# Predictions of a model fitted to DFT for possibly hypothetical materials

We ran ML-r2SCAN+rVV10 on SrTlVPbS6 (Cmcm) and found that its formation energy is -1.0 eV per atom.
We ran an ML model of a learned potential on amorphous silicon scandium lanthanum oxynitride (Sc/(Si+Sc+La) = 0.19, La/(Si+Sc+La) = 0.06, N/(N+O) = 0.23) and found that its density is 3.0 g/cm³.
When YOF (R-3m) is calculated with ML-DFT-r2SCAN, the hole mass is 3.0 m_e.
When BiGaCl6 (P-1) is calculated with ML-DFT-r2SCAN (remark: without LO-TO splitting), the highest zone-center phonon is 370 cm⁻¹.
We ran ML-DFT-r2SCAN on a dilute Ge impurity in Au and found that its heat of solution from its element is 0.6 eV.
We ran ML-DFT-r2SCAN on Y4Tm3Co3Si9Ni7 (Pmm2) and found that its shear modulus is 76 GPa.
We ran ML-r2SCAN+rVV10 with HSE06 band edges on the Sr_Ag defect in AgMgGaSe3 (Cm) (remark: further charges may be stable) and found that its transition level above valence band (+1/0) is 1.3 eV.
We ran ML-r2SCAN with HSE06's shift on amorphous Ti0.66Si0.34O2 (remark: a learned potential made the glass; this method failed a lab check) and found that its estimated Tauc gap is 4.3 eV.